Surrogate-model predictions

Crystal & Method & Interfacial work of separation [J m⁻²] \\
\hline
tetragonal V$_{3}$B$_{2}$ (201) on top of cubic Ca (100) & surrogate r²SCAN+rVV10 & 2.06 \\